{"compound": "triclinic K₂PO₃F", "space_group": "P1̄", "method": "ML-r²SCAN shifted to the HSE06 gap", "Abbe number": 83}
{"compound": "triclinic CsRhF₄", "space_group": "P1̄", "method": "ML-r²SCAN shifted to the HSE06 gap", "Abbe number": 31}
{"compound": "trigonal K₄TaSb₃F₂₄", "space_group": "P3̄1c", "method": "ML-r²SCAN shifted to the HSE06 gap", "Abbe number": 86}
{"compound": "orthorhombic CsK₄NbO₅", "space_group": "Imm2", "method": "ML-r²SCAN shifted to the HSE06 gap", "Abbe number": 33}
{"compound": "triclinic NaTm(TeO₄)₂", "space_group": "P1̄", "method": "ML-r²SCAN shifted to the HSE06 gap", "Abbe number": 33}
{"compound": "orthorhombic NaRa₃Sm₃Si₆O₂₀", "space_group": "Ama2", "method": "ML-r²SCAN shifted to the HSE06 gap", "Abbe number": 61}
{"compound": "Gd4Lu2O9", "space_group": "P1", "method": "ML-r²SCAN shifted to the HSE06 gap", "Abbe number": 43}
{"compound": "SeNi(SO4)2", "space_group": "C2/m", "method": "ML-r²SCAN+U shifted to the HSE06 gap", "Abbe number": 24}
{"compound": "CsBeBr3", "space_group": "C2/m", "method": "ML-r²SCAN+rVV10 shifted to the HSE06 gap", "Abbe number": 41}
{"compound": "trigonal CoTc₂O₈", "space_group": "P3̄m1", "method": "ML-r²SCAN+U+rVV10 shifted to the HSE06 gap", "Abbe number": 11}
{"compound": "Sr2CrNbO6", "space_group": "P2/m", "method": "ML-r²SCAN+U shifted to the HSE06 gap", "Abbe number": 24}
{"compound": "triclinic C₁₃H₁₃P₃O₆", "space_group": "P1̄", "method": "ML-r²SCAN+rVV10 shifted to the HSE06 gap", "Abbe number": 26}
{"compound": "orthorhombic H₃₁C₃₉N₅O₅", "space_group": "Pbcn", "method": "ML-r²SCAN+rVV10 shifted to the HSE06 gap", "Abbe number": 13}
{"compound": "Cs3GdSb2O6", "space_group": "P-3m1", "method": "ML-r²SCAN shifted to the HSE06 gap", "Abbe number": 22}
{"compound": "CdSnS2", "space_group": "R3m", "method": "ML-r²SCAN shifted to the HSE06 gap", "Abbe number": 7}
{"compound": "monoclinic Si₁₂H₁₂CaO₆", "space_group": "C2/c", "method": "ML-r²SCAN+rVV10 shifted to the HSE06 gap", "Abbe number": 15}